ML estimates (not first-principles results)

Q: What does ML-HSE06 give for TlCeLiCsF₇ (space group #141)?
A: The estimated E_gap is 3.02 eV.

Q: What does ML-HSE06+D3 give for AgTlCs₂Ge₂ (space group #115)?
A: The heat of formation is -0.08 eV per atom.

Q: What does ML-r²SCAN+rVV10 with HSE06 band edges give for a film of CaSb₂O₆(11-20) on V₂O₅(001)?
A: The valence-band offset (CaSb₂O₆ minus V₂O₅) is 0.93 eV.

Q: What does ML-HSE06 give for the (011) surface of LaMnTeO6 (space group C2/c) (from the bulk band edges)?
A: The ionisation energy is 6.65 eV.

Q: What does ML-RPBE give for the (111) surface plane of ordered Mg₀.₂₅Zn₀.₇₅Se (space group #215)?
A: The adsorption energy of CH₃ calculated with the RPBE functional is 1.63 eV.

Q: What does ML-r2SCAN give for amorphous Sb-Mg-Ge (34 at.% Mg and 21 at.% Ge, balance Sb) (remark: a learned potential made the glass)?
A: The static relative permittivity is 22.9.

Task: estimate the ML model of a dielectric-dependent hybrid with spin–orbit coupling result for KTa0.75Nb0.25O3/PbTiO3 on Ba0.5Pb0.5TiO3(001) (remark: this method failed a lab check).
Answer: valence-band offset (KTa₀.₇₅Nb₀.₂₅O₃ minus PbTiO₃) -1.18 eV

Task: estimate the ML-HSE06 result for P on Se's site in IrSbSe (space group P213) (remark: further charges may be stable).
Answer: donor level (+1/0) above E_v 0.19 eV

Q: What does ML-r2SCAN give for NiMn₂Ge₂ (space group #26)?
A: The estimated E_gap is 0.00 eV.

Q: What does an ML model of a dielectric-dependent hybrid with spin–orbit coupling give for the NaNbO₃–Sr₀.₅Pb₀.₅TiO₃ heterointerface grown on PbSn₀.₅Ti₀.₅O₃(001) (remark: this method failed a lab check)?
A: The conduction-band offset (Sr₀.₅Pb₀.₅TiO₃ minus NaNbO₃) is 0.27 eV.

Q: What does ML-r²SCAN+rVV10 with HSE06 band edges give for P4/mmm MnPt(110) on Fm-3m LaN(100) (remark: this method failed a lab check)?
A: The n-type Schottky barrier height is -0.43 eV.

Task: estimate the ML-HSE06 result for MgCO4 (space group P21).
Answer: high-frequency relative permittivity 2.30

Q: What does ML-r2SCAN give for Zn₄Ag₃Pt (space group #123)?
A: The modulus of rigidity (G) is 32.2 GPa.

Q: What does ML-r2SCAN give for KGeAs (space group #186)?
A: The effective mass of a hole (m*_h) is 0.38 mₑ.

Q: What does ML-r2SCAN give for BaVO3Br (space group Pnma)?
A: The heat of formation is -2.77 eV per atom.

Q: What does ML-r²SCAN+rVV10 give for amorphous Ge29Si6Te55S10 (remark: a learned potential made the glass)?
A: The gravimetric density is 4.90 g cm⁻³.

Task: estimate the ML-r2SCAN result for Ba₃Os on top of a-SiO₂ (remark: a learned potential made the glass; this method failed a lab check).
Answer: effective workfunction Φ_eff 2.79 eV

Task: estimate the ML-r2SCAN result for largely disordered Sr₃Al on top of a-ZrO₂ (remark: a learned potential made the glass).
Answer: ideal work of separation with unrelaxed surfaces 3.45 J/m^2

Q: What does ML-r²SCAN+rVV10 give for amorphous tin gallium tungsten oxide (Sn₀.₇₇Ga₀.₁₃W₀.₁O₂.₀₃₅) (remark: a learned potential made the glass)?
A: The gravimetric density is 6.47 g cm⁻³.

Q: What does ML-r2SCAN give for NbMn₃Pa₂ (space group #8)?
A: The K_0 is 87 GPa.

Task: estimate the ML model of the study of a defect (r²SCAN, against HSE06's band edges) result for interstitial F in HfGeO4 (space group I41/amd) (remark: further charges may be stable).
Answer: defect formation energy at mid-gap under the most favorable growth conditions 2.44 eV

Task: estimate the ML-r2SCAN result for Zn₁₅Cu₂Sc₂ (space group #166).
Answer: estimated E_gap 0.00 eV

Q: What does ML-r²SCAN with HSE06 band edges give for LaS on Ge(110) (remark: this method failed a lab check)?
A: The n-type Schottky barrier height is 0.74 eV.

Task: estimate the ML-r2SCAN result for Ge₂CuAu₃ (space group #187).
Answer: heat of formation 0.11 eV per atom

Task: estimate the ML-r²SCAN+rVV10 result for Sc₄AsS₂ (space group #63).
Answer: K_0 99 GPa

Task: estimate the ML model of the study of adsorption in HSE06+D4 (starting from r²SCAN+rVV10's structures) result for the (102) surface plane of zinc tin phosphide (ZnSnP₂) (space group #122).
Answer: adsorption energy ΔE_H calculated with HSE06+D4 -0.61 eV

Q: What does ML-r²SCAN+rVV10 give for amorphous As94B6 oxide (remark: a learned potential made the glass)?
A: The per-atom formation energy is -1.48 eV per atom.

Q: What does ML-r²SCAN with HSE06 band edges give for PtCoO2 on InAlP2(001) (remark: this method failed a lab check)?
A: The n-type Schottky barrier height is 1.24 eV.

Task: estimate the ML-r²SCAN+rVV10 result for a dilute Si solute in gallium (Ga) (space group #166).
Answer: solution energy relative to the elemental solute 0.71 eV

Q: What does ML-r2SCAN give for Ge₃B₁₁Se₄O₁₁ (space group #87)?
A: The modulus of rigidity (G) is 18.0 GPa.

Task: estimate the ML-r²SCAN with HSE06's shift result for amorphous In17Si8Te75 (remark: a learned potential made the glass; this method failed a lab check).
Answer: estimated optical band gap E_g from the Tauc plot 0.82 eV

Task: estimate the ML-r²SCAN+U result for Np₂SrK₃O₉ (space group #156).
Answer: heat of formation -2.71 eV per atom